ML-DFT-r2SCAN predicts that AlAu3Ca2 (space group Fmmm, orthorhombic) has a cohesive energy of 3.7 eV atom⁻¹. ML-DFT-r2SCAN gives Sn4Al2Sc3 (space group C2/m, monoclinic) a cohesive energy of 4.0 eV atom⁻¹. ML-DFT-r2SCAN gives AlBiTeO6 (space group P312, trigonal) a cohesive energy of 4.7 eV atom⁻¹. ML-DFT-r2SCAN gives RhCo3Si8 (space group Pm-3m, cubic) a cohesive energy of 5.2 eV atom⁻¹. ML-DFT-r2SCAN gives Mo3Y2 (space group P63/mmc) a cohesive energy of 5.0 eV atom⁻¹. ML-DFT-r2SCAN gives HfTi5As5 (space group C2/m) a cohesive energy of 5.0 eV atom⁻¹. ML-DFT-r2SCAN predicts that CaVGe3 (space group Pmmn) has a cohesive energy of 4.1 eV atom⁻¹. ML-DFT-r2SCAN predicts that Zn3AuPd4 (space group P4/mmm, tetragonal) has a cohesive energy of 3.5 eV atom⁻¹.